compound	symmetry	case	method	remark	result
Y₃CuIn₅	P6̄2m, no. 189	-	ML-r2SCAN	-	K_0 70 GPa
Y₀.₅La₀.₅GaO₃/NaSbO₃ heterojunction, (001) orientation, at the in-plane lattice constant of GdScO₃	-	-	an ML model of a dielectric-dependent hybrid + spin-orbit coupling	this method failed a lab check	CBO (second layer − the first layer) -3.31 eV
HfMo₂S₂O₄	P2, no. 3	-	ML-r2SCAN	without LO-TO splitting	highest optical phonon frequency at Γ 742 cm^-1
Co₉H₇NO₄Cu	C2/c, no. 15	V_O center	ML-HSE06	further charges may be stable	acceptor level (0/-) above E_v 1.93 eV